Rough figures, taken from calculations and perturbed at random.

Entry for the (N_Ge–Sn_Ge) defect complex in diamond-cubic Ge (Fd-3m, no. 227): approximate HSE06 donor level (+1/0) below E_c = about 0.53 eV.
The approximate r2SCAN (VASP, relaxed) data give the ΔSBH for electrons for the boron dopant replacing silicon at site 2 of atomic plane 5 (coordinated by 4 Si) at the interface between silicon and amorphous Ti0.50Si0.50, sample 5 as 0.8 eV.
Evaluating the complex binding energy (neutral pair from neutral constituents, positive = bound) for the (C_O–Mg_Hf) defect complex in m-HfO2 with approximate HSE06 gives about 5.52 eV.
Going by approximate HSE06, the metastable transition level (+7/+6) below E_c for the (C_O–H_i) defect complex in ordered Hf0.5Zr0.5O2 (Pc, no. 7, an ordered alloy) (remark: the host may rearrange around C_O–H_i(+7); C_O–H_i(+7) may not be converged) should be 3.03 eV.
For the (La_Al–O_i) defect complex in corundum (Al2O3), the double donor level (+2/+1) above E_v at the approximate PBE0 level of theory is 0.3 eV.
Applied to N in place of Sb at the interface of InAs on GaSb(001) (1.33×10¹⁴ per cm²), approximate HSE06 gives the energy to transfer the dopant from the GaSb interior to the interface as -0.26 eV.
The approximate r2SCAN energy to transfer the dopant from the Al0.25Ga0.75As interior to the interface for substitutional B on the Al or Ga site at the Al0.25Ga0.75As/GaAs(001) heterointerface (0.78×10¹⁴ per cm²) is about 0.0 eV.
Evaluating the complex binding energy (Mg_Hf′′ + N_O^{•••} → (Mg_Hf-N_O)^{•}, positive = bound) for the (Mg_Hf–N_O) defect complex in monoclinic HfO2 (P2_1/c, no. 14) (remark: the host may rearrange around N_O(+3)) with approximate r2SCAN gives about 2.81 eV.
For the Σ = 11 (113) boundary in iridium with silicon segregated to the large-volume substitutional site, the approximate r2SCAN (Ansatz, on a learned potential's structure, mesh ang: 24) segregation energy per defect is about -0.44 eV.
Here the donor level (+1/0) below E_c for the (C_Si–H_i) defect complex in 4H-SiC (P6_3mc, no. 186) is given by approximate HSE06 as about 1.56 eV.
Question: For Sr2ZnN2 (001) [I4/mmm] with a Bi2TeO6 (010) [Cmce] overlayer, what is the electron barrier from the substrate into the film in approximate r2SCAN+rVV10 with HSE06 band edges? Answer: -0.55 eV.
We report the approximate HSE06 complex binding energy (Fermi level at the host's own trapped hole's level, positive = bound) for the (N_O–V_O) defect complex in cubic In2O3 (remark: the host may rearrange around N_O–v_O(+6); N_O–v_O(+6) may not be converged; N_O(+5) may not be converged) as about -2.5 eV.
